Properties predicted by machine learning (not simulated directly).

When aluminum titanium nitride (AlTi₃N₅) (space group I4₁/amd, #141) is calculated with ML-DFT (r2SCAN), the K_0 is 248 GPa.
When the ZrSi₂(021) (Cmcm)/NaCl(100) (Fm3̄m) interface is calculated with ML-r²SCAN+rVV10 (remark: this method failed a lab check), the work of separation is 0.22 J/m2.
When the Cd impurity in Co at T = 550 K is calculated with ML-DFT (r2SCAN), the Gibbs free energy of grain boundary segregation is -0.68 eV.
When the (110) surface plane of zinc vanadium carbide (Zn₃V₇C₈) (space group I4/m, #87) is calculated with ML-DFT (r2SCAN), the surface energy per unit area is 1.39 J/m2.
When a dilute Pt dopant in fcc Co is calculated with ML-DFT (r2SCAN), the enthalpy of solution from the pure element is -0.08 eV.
We ran ML-DFT (r2SCAN) on the (010) surface plane of lithium gallium hydride (LiGaH₄) (space group Pnc2, #30) and found that its surface energy per unit area is 0.19 J/m2.
When amorphous 33.3B₂O₃·52SiO₂·14.7ZrO₂ is calculated with ML-r²SCAN with HSE06's shift (remark: a learned potential made the glass; this method failed a lab check), the estimated optical band gap E_g from the Tauc plot is 6.24 eV.
We ran ML-DFT (r2SCAN) on the (101) surface plane of scandium copper arsenide (Sc₂Cu₄As₅) (space group I4/mmm, #139) and found that its surface energy per unit area is 0.79 J/m2.